Task: estimate the ML-r2SCAN+rVV10 with HSE06 band edges result for P63/mmc Pt2Si3(0001) on I-42d CuAlSe2(101) (remark: this method failed a lab check).
Answer: electron injection barrier 1.25 eV

Task: estimate the ML-r2SCAN+rVV10 with HSE06 band edges result for triclinic Nb2Se9(001) with a tetragonal Sr2Nb5O9(001) overlayer (remark: this method failed a lab check).
Answer: electron injection barrier 0.55 eV

Task: estimate the ML-r2SCAN+rVV10 with HSE06 band edges result for orthorhombic PdSe2(001) with a rhombohedral PtCoO2(0001) overlayer (remark: this method failed a lab check).
Answer: electron injection barrier 0.22 eV

Task: estimate the ML-r2SCAN+rVV10 with HSE06 band edges result for tetragonal BiOF(001) with a cubic PrCd(110) overlayer (remark: this method failed a lab check; 4f levels left out).
Answer: electron injection barrier 0.47 eV

Task: estimate the ML-r2SCAN+rVV10 with HSE06 band edges result for tetragonal GeO2(101) with a tetragonal YSi2(103) overlayer, coincidence cell 2 (remark: this method failed a lab check).
Answer: electron injection barrier 0.34 eV

Q: What does ML-r2SCAN+rVV10 with HSE06 band edges give for cubic LaN(100) with a tetragonal NbRu(101) overlayer (remark: this method failed a lab check)?
A: The electron injection barrier is -0.48 eV.

Task: estimate the ML-r2SCAN+rVV10 with HSE06 band edges result for I4/mcm Mo5Si3(101) on P63/mmc BaNiO3(11-20) (remark: this method failed a lab check).
Answer: electron injection barrier 0.40 eV

Q: What does ML-r2SCAN+rVV10 with HSE06 band edges give for Pbcn W2C(101) on R-3m RbPrSe2(10-14) (remark: this method failed a lab check; 4f levels left out)?
A: The electron injection barrier is 0.51 eV.

Q: What does ML-r2SCAN+rVV10 with HSE06 band edges give for hexagonal AlN(10-10) with a cubic TbZn(111) overlayer (remark: this method failed a lab check; 4f levels left out)?
A: The electron injection barrier is 2.48 eV.

Task: estimate the ML-r2SCAN+rVV10 with HSE06 band edges result for trigonal SrMg2N2(10-11) with a cubic TiN(100) overlayer (remark: this method failed a lab check).
Answer: electron injection barrier 0.80 eV

Task: estimate the ML-r2SCAN+rVV10 with HSE06 band edges result for hexagonal CdSe(11-20) with an orthorhombic ScGe2(010) overlayer (remark: this method failed a lab check).
Answer: electron injection barrier -0.21 eV

Task: estimate the ML-r2SCAN+rVV10 with HSE06 band edges result for tetragonal Cu2ZnGeS4(001) with a monoclinic Pt3Si(11-1) overlayer (remark: this method failed a lab check).
Answer: electron injection barrier 0.78 eV

Q: What does ML-r2SCAN+rVV10 with HSE06 band edges give for orthorhombic Au2O3(110) with a cubic Au(111) overlayer (remark: this method failed a lab check)?
A: The electron injection barrier is 1.46 eV.

Q: What does ML-r2SCAN+rVV10 with HSE06 band edges give for Pm-3m NiAl(110) on Fddd Ag2SO4(001) (remark: this method failed a lab check)?
A: The electron injection barrier is 0.99 eV.

Task: estimate the ML-r2SCAN+rVV10 with HSE06 band edges result for cubic SiC2N4(110) with a cubic HoTe(100) overlayer, coincidence cell 3 (remark: this method failed a lab check; 4f levels left out).
Answer: electron injection barrier 2.25 eV

Task: estimate the ML-r2SCAN+rVV10 with HSE06 band edges result for Fm-3m Ir(100) on Cmce Bi2TeO6(010) (remark: this method failed a lab check).
Answer: electron injection barrier 0.48 eV